ML-r²SCAN+rVV10 gives PdTeSe in bilayer form (remark: this method failed a lab check) a work of separation of 0.597 J/m².